a-La32Se31S37 by ML-r2SCAN+rVV10 (remark: a learned potential made the glass) -> E-modulus 45.1 GPa
NaLiCaCdI3 (P4122) by ML-r2SCAN+D4 -> mean κ_lat at 300 K with no phonon–isotope scattering (r2SCAN phonon BTE) 0.56 W/m·K
MgZnZrO4 (Imma, no. 74) by ML-r2SCAN meta-GGA -> m_e* 0.52 m0
KCaHF2 (Pnma, no. 62) by ML-r2SCAN meta-GGA (remark: without LO-TO splitting) -> highest phonon wavenumber at q = 0 (without LO–TO splitting) 979 cm-1
Sc2Te2Se (C2/m, no. 12) by ML-r2SCAN+rVV10 -> estimated bandgap energy 0.38 eV
Ta3SiB2(10-11) surface (P6_3/mmc, no. 194) by ML-r2SCAN meta-GGA -> γ_surf 2.77 J m⁻²
Ba0.5Ca0.5TiO3/AgTa0.5Nb0.5O3 on SrTiO3(001) by an ML model of a dielectric-dependent hybrid with spin–orbit coupling (remark: this method failed a lab check) -> valence band offset ΔE_v (positive if lower in the second layer) -0.53 eV
RbNa7ReTe3H15 (P-1, no. 2) by ML-r2SCAN meta-GGA -> m_e* 1.54 m0
zinc(0001) contact to molybdenum disulfide monolayer by ML-r2SCAN+rVV10 -> unrelaxed interfacial cleavage energy 0.47 J m⁻²
β-Al1.25In0.5Ga0.25O3/β-In0.25Ga1.75O3 on β-Ga2O3(001) by an ML model of a dielectric-dependent hybrid with spin–orbit coupling (remark: this method failed a lab check) -> valence band offset ΔE_v (positive if lower in the second layer) -0.14 eV
amorphous Ni60La40 oxide by ML-r2SCAN with HSE06's shift (remark: a learned potential made the glass; this method failed a lab check) -> estimated E_Tauc 4.02 eV
Ta4NiPt (P4/mcc) by ML-r2SCAN meta-GGA -> estimated bandgap energy 0.00 eV